Estimated by a model fitted to DFT

monoclinic HfO2 in P21/c, substitutional K on the Hf sublattice paired with an extra, interstitial Li atom; ML-estimated HSE06; energy released by the reaction K_Hf(0) + Li_i(+1) → K_Hf–Li_i(+1): 0.41 eV
4H-SiC, substitutional Cu on the C sublattice beside Al replacing a Si atom; ML-estimated HSE06; defect-pair binding energy for Al_Si(0) + Cu_C(+1) → Al_Si–Cu_C(+1): 1.51 eV
α-Al2O3, Cl_O-Cu_Al pair; estimated HSE06 (remark: shallow levels aren't counted); transition level above valence band (+1/0): 1.32 eV